Properties predicted by machine learning for known or invented materials (not first-principles results)

Formula	Method	Remark	Unrelaxed work of separation [J/m²]
Mn3Pd on an a-HfO2 substrate	ML-DFT-r2SCAN	a learned potential made the glass	1.84
Cr3W on amorphous Al2O3	ML-DFT-r2SCAN	a learned potential made the glass	2.58